Q: What does an ML model of a dielectric-dependent hybrid with spin–orbit coupling give for the interface of CaSnO$_3$ with Sr$_{0.5}$Ca$_{0.5}$HfO$_3$ on Ba$_{0.5}$Pb$_{0.5}$TiO$_3$(001) (remark: this method failed a lab check)?
A: The ΔE$_v$ (CaSnO$_3$ relative to Sr$_{0.5}$Ca$_{0.5}$HfO$_3$) is -0.3 eV.

Task: estimate the ML-r2SCAN+rVV10 result for amorphous Al$_{38.6}$B$_2$O$_{56.4}$N$_3$ (remark: a learned potential made the glass).
Answer: elastic modulus 164 GPa

Task: estimate the ML-r²SCAN result for crystalline WZrN2 on amorphous HfO2 with 4.5 O/nm² between them (remark: a learned potential made the glass).
Answer: unrelaxed work of separation 4.6 J/m2

Task: estimate the ML-r²SCAN result for amorphous SiO$_2$/HfO$_2$ with a mixed-oxide dipole layer (75% In, 25% Y) (remark: a learned potential made the glass; this method failed a lab check; the HfO2 is largely crystalline).
Answer: change in threshold voltage -0.21 V

Task: estimate the ML-r2SCAN+rVV10 result for Cs$_2$H$_{28}$PdC$_{20}$N$_2$ in Imm2 (temperature: 300).
Answer: mean κ$_{lat}$ at 300 K with no phonon–isotope scattering (r2SCAN phonon BTE) 1.0 W/(m·K)

Q: What does ML-HSE06 with spin–orbit coupling give for the interface of SiGe (84.375% Ge) with SiGe (68.75% Ge) on Si(110) (remark: this method failed a lab check)?
A: The ΔE$_c$ (Si$_{0.3125}$Ge$_{0.6875}$ relative to Si$_{0.15625}$Ge$_{0.84375}$) is 0.0 eV.

Q: What does ML-HSE give for amorphous La-Si-Ti-O (cation ratio La:Si:Ti = 55:40:5) (remark: a learned potential made the glass)?
A: The estimated E$_g$ (with band tails) is 5.3 eV.

Task: estimate the ML-DD-RSH-CAM result for antisite P on the S sublattice (PS) in CuK$_2$PS$_2$ in I-4m2 (remark: further charges may be stable).
Answer: trap level E$_t$ − E$_v$ (0/-) 1.8 eV

Q: What does ML-r2SCAN on a learned potential's paths give for Sr hopping between interstitial positions in SrZn$_7$Se$_8$ in F-43m (ion charge: 2, path: the easiest)?
A: The diffusion barrier is 0.7 eV.

Task: estimate the ML-r2SCAN with HSE06's shift result for amorphous La-Si-O (cation ratio La:Si = 53:47) (remark: a learned potential made the glass; this method failed a lab check).
Answer: estimated optical band gap (Tauc) 6.2 eV

Task: estimate the ML-r²SCAN result for Ba$_2$Ti$_2$H$_6$RuPb in P-1.
Answer: effective mass (holes) 2.7 mₑ

Q: What does ML-r²SCAN give for Fe$_8$CuSi$_3$Ni$_3$Ir in C2?
A: The estimated band gap is 0.0 eV.

Q: What does ML-r2SCAN+rVV10 give for amorphous zirconium-boron (24 at.% Zr and 76 at.% B, density 2.421 g/cm³) (remark: a learned potential made the glass)?
A: The elastic modulus is 270 GPa.

Q: What does ML-r²SCAN give for a TaRu/GaN (10-10) Schottky junction?
A: The γ$_{int}$ is 0.9 J/m2.

Task: estimate the ML-r2SCAN+rVV10 result for amorphous germanium-tellurium-selenium (29 at.% Ge, 17 at.% Te and 54 at.% Se) (remark: a learned potential made the glass).
Answer: dens. 4.4 g/cm³

Q: What does ML-r²SCAN give for Na$_2$SrGeS$_4$ in R3c (at a temperature of 300 K)?
A: The isotopically pure lattice thermal conductivity is 0.7 W/(m·K).

Q: What does ML-r²SCAN give for amorphous SiO$_2$/HfO$_2$ with a mixed-oxide dipole layer (50% Mo, 50% Yb) (remark: a learned potential made the glass; this method failed a lab check; the HfO2 is largely crystalline)?
A: The change in threshold voltage is -0.12 V.

Q: What does ML-r²SCAN give for a Ni/Ga$_2$AsP (110) Schottky junction?
A: The γ$_{int}$ is 0.5 J/m2.

Task: estimate the ML-r2SCAN+rVV10 with HSE06 band edges result for KAlF$_4$ (001) with a ZrN (100) overlayer (remark: this method failed a lab check).
Answer: electron injection barrier 3.5 eV

Task: estimate the ML-HSE06, on the structure from r2SCAN+U result for CsRb$_2$MnO$_4$ in I-42m.
Answer: electronic dielectric constant 2.8

Task: estimate the ML model of a learned potential result for amorphous gallium-antimony-sulfur (13 at.% Ga, 6 at.% Sb and 81 at.% S).
Answer: dens. 2.7 g/cm³

Task: estimate the ML-HSE result for Ce$_2$S$_3$ (cerium(III) sulfide) in P6$_3$/m.
Answer: estimated band gap 2.1 eV

Task: estimate the ML-r2SCAN with HSE06 band edges result for a VP$_4$/ZnO (0001) Schottky junction (remark: this method failed a lab check).
Answer: electron injection barrier -0.2 eV

Task: estimate the ML-r²SCAN result for LaZr$_6$NbPt$_8$ in P1.
Answer: plasma frequency 2.5 eV